ML estimates for materials that may not exist (not simulated directly):

Compound & Symmetry & Case & Functional & Remark & (0/-) thermodynamic transition level above the valence band edge [eV] \\
\hline
YScO4 & Cm & N-for-O substitution & ML-HSE06 & further charges may be stable & 2.6 \\
CrAg3F6 & R-3 & Dy-for-Ag substitution & ML-r2SCAN with HSE06 band edges & further charges may be stable; 4f levels left out & 3.1 \\
La2Si2O7 & P-1 & Y-for-Si substitution & ML-r2SCAN with HSE06 band edges & further charges may be stable & 1.4 \\
Pb3GeO5 & P21 & N-for-O substitution & ML-r2SCAN with HSE06 band edges & further charges may be stable & 1.0 \\
Fr2Ag2TiSe4 & C222 & Fr on Ag's site & ML-HSE06 & further charges may be stable & 2.2 \\
Hf2Al2Ca2S9 & Pbcn & Li-for-Ca substitution & ML-HSE06 & further charges may be stable & 0.4 \\
C8H8O2 & P21/c & N-for-O substitution & ML-r2SCAN+rVV10 with HSE06 band edges & further charges may be stable & 2.1 \\
CdSiAsSb & Cc & As vacancy & ML-r2SCAN with HSE06 band edges & further charges may be stable & 0.3 \\
Sr7HfB6O18 & R-3 & N-for-O substitution & ML-DD-RSH-CAM & further charges may be stable & 3.9 \\
YN & Fm-3m & Pd-for-N substitution & ML-DD-RSH-CAM & further charges may be stable & 1.2 \\
SnZnBaS4 & Fdd2 & N-for-S substitution & ML-HSE06 & further charges may be stable & 1.2 \\
LiNpSe2 & R-3m & Li vacancy & ML-DD-RSH-CAM & further charges may be stable & 0.1 \\